Estimates for ideal, clean interfaces

ML-estimated r2SCAN+rVV10 predicts that a film of orthorhombic YF<sub>3</sub>(111) on monoclinic As<sub>2</sub>Te<sub>3</sub>(001) has a work of separation of 0.37 J/m².
ML-estimated r2SCAN+rVV10 predicts that F-43m ZnS(100) on R-3m SnSb2Te4(0001) has a work of separation of 0.37 J/m².